Approximate values from a learned model for possibly hypothetical materials (not simulated directly)

ML-HSE run on tetragonal ZnLiCsSe₂ [I4̄m2, no. 119], V_Zn defect (remark: further charges may be stable) finished: acceptor level (0/-) above E_v = 0.8 eV
ML-r2SCAN with HSE06 band edges run on Lu2ZrO5 [Cmcm], O vacancy (remark: further charges may be stable) finished: acceptor level (0/-) above E_v = 5.4 eV
ML-HSE run on monoclinic RaO₂ [C2/c, no. 15], F_O defect (remark: further charges may be stable) finished: acceptor level (0/-) above E_v = 1.4 eV
ML-r2SCAN with HSE06 band edges run on monoclinic GaCuTeS [Cc, no. 9], Mg_Ga defect (remark: further charges may be stable) finished: acceptor level (0/-) above E_v = 0.0 eV
ML-HSE run on tetragonal SnAl₂ZnN₄ [P4̄2m, no. 111], Snᵢ defect (remark: further charges may be stable) finished: acceptor level (0/-) above E_v = 3.0 eV
ML-PBE0 run on In2O3 [Ia-3], Cd on In's site (remark: further charges may be stable) finished: acceptor level (0/-) above E_v = 1.2 eV
ML-HSE run on trigonal Zn₃Li₅NaS₆ [P31m, no. 157], N_S defect (remark: further charges may be stable) finished: acceptor level (0/-) above E_v = 0.7 eV
ML-DD-RSH-CAM run on monoclinic SrS₂Ge₂Sb₂ [C2/c, no. 15], Sb_S defect (remark: further charges may be stable) finished: acceptor level (0/-) above E_v = 0.3 eV